PtSnNi$_{2}$ (Pbcm) | ML-r2SCAN | luminous transmittance of a 10 nm thick film 27 %
Pd$_{5}$GeSi (P4/mmm) | ML-r2SCAN | luminous transmittance of a 10 nm thick film 19 %
Hf2Ni3GeGa4 (P-4m2) | ML-r2SCAN | luminous transmittance of a 10 nm thick film 24 %
Ta$_{2}$Hf$_{2}$La (I4/mmm) | ML-r2SCAN | luminous transmittance of a 10 nm thick film 23 %
RhNi$_{2}$Si$_{6}$ (Cmmm) | ML-r2SCAN | luminous transmittance of a 10 nm thick film 28 %
RhRu$_{2}$Ba$_{5}$ (I4/mcm) | ML-r2SCAN | luminous transmittance of a 10 nm thick film 25 %
Tl5Sb (Cmmm) | ML-r2SCAN | luminous transmittance of a 10 nm thick film 17 %
DyPd3B2 (P6/mmm) | ML-r2SCAN | luminous transmittance of a 10 nm thick film 37 %
Cu$_{5}$Si$_{2}$Sn$_{3}$ (C2/c) | ML-r²SCAN+rVV10 | luminous transmittance of a 10 nm thick film 15 %
La2NGe (P4/nmm) | ML-r²SCAN+rVV10 | luminous transmittance of a 10 nm thick film 46 %
Sc4Cu3Ag (Pmmm) | ML-r2SCAN | luminous transmittance of a 10 nm thick film 54 %
Zn$_{4}$Au$_{2}$Ag$_{5}$ (C2/m) | ML-r2SCAN | luminous transmittance of a 10 nm thick film 36 %
Al$_{2}$Ga$_{3}$La$_{2}$ (Cmcm) | ML-r2SCAN | luminous transmittance of a 10 nm thick film 17 %
Rh$_{2}$IrY$_{6}$ (Immm) | ML-r2SCAN | luminous transmittance of a 10 nm thick film 24 %
In$_{5}$Zn$_{5}$Ta$_{2}$ (Cm) | ML-r2SCAN | luminous transmittance of a 10 nm thick film 16 %
Cu2Au4Ni3Ge (P-4m2) | ML-r2SCAN | luminous transmittance of a 10 nm thick film 26 %
Ru$_{5}$Y$_{2}$B$_{4}$ (Pbam) | ML-r2SCAN | luminous transmittance of a 10 nm thick film 21 %
In$_{4}$Mg$_{2}$La$_{3}$ (C2/m) | ML-r2SCAN | luminous transmittance of a 10 nm thick film 24 %
PdZr$_{3}$Ta$_{4}$ (P4/mmm) | ML-r2SCAN | luminous transmittance of a 10 nm thick film 25 %
AuSb (Fmmm) | ML-r²SCAN+rVV10 | luminous transmittance of a 10 nm thick film 20 %
Zr2NbMoSi4 (R3m) | ML-r2SCAN | luminous transmittance of a 10 nm thick film 23 %
CaAuSb (P63mc) | ML-r2SCAN | luminous transmittance of a 10 nm thick film 16 %
Ru$_{4}$Ag$_{2}$AlBa$_{11}$ (P6$_{3}$mc) | ML-r2SCAN | luminous transmittance of a 10 nm thick film 33 %
Mg4VPt5 (P4/mmm) | ML-r2SCAN | luminous transmittance of a 10 nm thick film 23 %